Crystal  Functional  Remark  Electron Schottky barrier [eV]
cubic GaP(110) covered by cubic Ir(100)  ML-r2SCAN+rVV10 with HSE06 band edges  this method failed a lab check  1.10